Surrogate-model predictions

Task: estimate the surrogate r²SCAN+rVV10 result for P42/mnm Ti2N(110) on R-3m KPrS2(0001) (remark: this method failed a lab check: work of separation).
Answer: work of separation 0.85 J/m²

Task: estimate the surrogate r²SCAN+rVV10 result for Pm-3m LaCd(110) on P4/nmm SrHCl(001) (remark: this method failed a lab check: work of separation).
Answer: work of separation 0.41 J/m²